Machine-learning estimates, not calculations

crystal & system & functional & binding energy (positive if they attract) (Al_Si(-1) + Mn_i(-1) → Al_Si–Mn_i(-2)) [eV] \\
\hline
β-Si3N4 & Mn_i interstitial beside an Al_Si substitution & ML-HSE06 & -0.35 \\